TiC on CdZnTe2(001) by ML-DFT-r2SCAN -> γ_int 0.9 J/m^2